Estimated by a model fitted to DFT

ML-estimated r2SCAN+rVV10 predicts that hexagonal yttrium disilicide (11-20) on orthorhombic BaPdS₂(110) (remark: this method failed a lab check: work of separation) has a work of interfacial separation of 0.64 J m-2.

ML-estimated r2SCAN+rVV10 gives P63/mmc Ti2AlN(0001) on Pnma Ir3Si4(100) a work of interfacial separation of 4.62 J m-2.

ML-estimated r2SCAN+rVV10 gives orthorhombic IrGe(011) on orthorhombic dinickel silicide (100) a work of interfacial separation of 3.1 J m-2.

ML-estimated r2SCAN+rVV10 gives cubic LiZn(100) on trigonal calcium magnesium nitride (0001) (remark: this method failed a lab check: work of separation) a work of interfacial separation of 1.09 J m-2.